monoclinic C12H16K2N12O16Ca (C2/m, monoclinic) | ML-r²SCAN+rVV10 | electron band mass 3.9 m0